Neural-network predictions for possibly hypothetical materials.

crystal, symmetry, system, theory, remark, result
Er3Ti3GaPbO12, "Pnna, #52", -, ML-r²SCAN+U, -, shear modulus 68 GPa
amorphous Co59P31B10, -, -, ML-DFT-r2SCAN, a learned potential made the glass, formation energy -0.22 eV/atom
Rh2Pd3, "Cmcm, #63", (010) face, an ML model of the study of adsorption in HSE06+D4 (starting from r²SCAN's structures), -, adsorption energy of CO by HSE06+D4 -1.97 eV
KH2AsO4 (potassium dihydrogen arsenate), "Fdd2, #43", -, ML-DFT-r2SCAN, -, bulk modulus 30.2 GPa
"melt-quenched amorphous silicon yttrium scandium oxynitride (Y/(Si+Y+Sc) = 0.32, Sc/(Si+Y+Sc) = 0.13, N/(N+O) = 0.27)", -, -, ML-DFT-r2SCAN, a learned potential made the glass, estimated gap with tail states 3.51 eV
CaIn2Te2Se2, "Cccm, #66", -, ML-r²SCAN+rVV10, -, hole mass 0.59 m_e
melt-quenched amorphous aluminum oxynitride (N/(N+O) = 0.49), -, -, ML-r²SCAN+rVV10, a learned potential made the glass, density 3.07 g/cm³
melt-quenched amorphous W0.62B0.25H0.13 (ρ = 2.435 g/cm³), -, -, ML-r²SCAN+rVV10, a learned potential made the glass, formation energy 0.33 eV/atom
MnTe2 (manganese ditelluride), "Pnnm, #58", -, ML-r²SCAN+rVV10, -, formation energy -0.36 eV per atom
NaCoH4, P21/c, -, ML-DFT-HSE06, -, estimated band gap 2.43 eV
Zn3Co2Ni9Pt2, "P-62m, #189", -, ML-DFT-r2SCAN, -, plasma frequency 4.54 eV
Na2S5 (sodium pentasulfide), "Pnma, #62", -, ML-DFT-r2SCAN, -, hole mass 2.33 m_e
VFeP, "Pnma, #62", (210) face, ML-DFT-r2SCAN, -, work function 4.53 eV
Ta3Ga7, "C2/m, #12", (101) face, ML-DFT-r2SCAN, -, surface energy 1.31 J/m²
Pt3PbSn5, "P4/nmm, #129", -, ML-DFT-r2SCAN, -, bulk modulus 97 GPa
Mn in Mo at 550 K, -, -, ML-DFT-r2SCAN, -, free energy of segregation to grain boundaries -0.40 eV
Pd2In5Cu2, "C2/m, #12", -, ML-DFT-r2SCAN, -, formation energy -0.26 eV per atom
Ta3NiB5, "R32, #155", (10-12) face, ML-DFT-r2SCAN, -, work function 4.46 eV
CuPd4O5, "P42/m, #84", -, ML-DFT-HSE06, -, estimated band gap 1.57 eV
RaCaPt2O6, "Cmcm, #63", -, ML-DFT-r2SCAN, -, static dielectric constant 11.2
TiBe2Co2NiBi3, "I4/mmm, #139", -, "ML-r²SCAN, quasi-harmonic to first order", -, mean linear thermal expansion at 300 K by r2SCAN 12.5 10⁻⁶/K
Sr2NiWO6, Fm-3m, "Ni and W on each other's sites, charge: 0", ML-r²SCAN+U, -, energy to exchange two nearby atoms 3.61 eV
Pt3As2, "Ibam, #72", (010) face, ML-DFT-r2SCAN, -, adsorption energy of O by r2SCAN 1.40 eV
Nb(110) bonded to Ni2B(112), -, -, ML-r²SCAN+rVV10, this method failed a lab check, work of separation 4.71 J/m²
Sr3Cd4SnSb4I4, "Imm2, #44", -, ML-r²SCAN+rVV10, -, electron effective mass 0.246 electron masses
melt-quenched amorphous Ti0.55Hf0.26Si0.19O2, -, -, ML-r²SCAN+rVV10, a learned potential made the glass, density 5.06 g/cm³
CoPTe, "Pmn21, #31", -, ML-DFT-r2SCAN, -, bulk modulus 120 GPa
FrHCl2, "Immm, #71", -, ML-DFT-HSE06, -, estimated band gap 6.29 eV
BaV3P2Ru6Rh, "Pmmn, #59", -, ML-DFT-r2SCAN, -, bulk modulus 161 GPa
AuZn/GaSb(001) Schottky junction, -, -, ML-DFT-r2SCAN, -, interface energy 0.56 J/m²
NbCo2, "Immm, #71", "pair of Co_Nb and Nb_Co antisite defects, charge: 0", ML-DFT-r2SCAN, -, energy to exchange two nearby atoms 1.08 eV
CuIn3Se5, P1, -, ML-DFT-r2SCAN, -, shear modulus 18.1 GPa